Estimates, from a fitted model

The ML-estimated temperature of fusion of tetragonal MnAlGaSe4 (I-42m) is on the order of 933 K. The ML-estimated elastic constant C11 of La2Mg3Al6Te13Se2 is on the order of 53 GPa. The ML-estimated enthalpy of formation of HfBi is on the order of -0.43 eV/atom. The ML-estimated enthalpy of formation of AgPb4 is on the order of 0.08 eV/atom. The ML-estimated volume per atom of Ba5Br2O4 is on the order of 25 Å³. The ML-estimated volume per atom of Mn4P8Mo7 is on the order of 13.5 Å³. The ML-estimated volume per atom of Rb3K(TeO4)2 is on the order of 18.5 Å³. The ML-estimated highest optical phonon frequency of Be0.61Zn0.39Se is on the order of 550 wavenumbers. The ML-estimated band gap of In4GeS7 is on the order of 2.05 eV. The ML-estimated Debye temperature θ_D of CuC is on the order of 490 kelvins. The ML-estimated polycrystalline shear modulus of Ni0.96Zn0.04F2 is on the order of 48.2 GPa. The ML-estimated Debye temperature θ_D of tetragonal YPd4O4 (space group P4_2/nmc) is on the order of 438 kelvins. The ML-estimated lattice thermal conductivity of GaSb2Se is on the order of 2.03 W/(m K). The ML-estimated nanoindentation hardness of cubic Bi1.37Sb0.275P0.275Pt (Pa-3) is on the order of 6.3 GPa. The ML-estimated band gap of Rb2Be4Fe4O11 is on the order of 2.32 eV. The ML-estimated volume per atom of NaPb2BiO6 is on the order of 14.7 Å³.